Estimates for ideal, clean interfaces

* tetragonal MoSi2 (001)/cubic ZrN (100): ML-estimated r²SCAN+rVV10 work of separation per unit area 3.06 J m-2
* hexagonal MgB2 (10-11)/cubic V3Sb (110): ML-estimated r²SCAN+rVV10 work of separation per unit area 4.44 J m-2
* marcasite-type CuSe2 (001)/orthorhombic LaYO3 (110): ML-estimated r²SCAN+rVV10 (remark: this method failed a lab check: work of separation) work of separation per unit area 0.74 J m-2
* P-3m1 Ta2C(0001) on Pm-3m Fe4N(111): ML-estimated r²SCAN+rVV10 work of separation per unit area 5.33 J m-2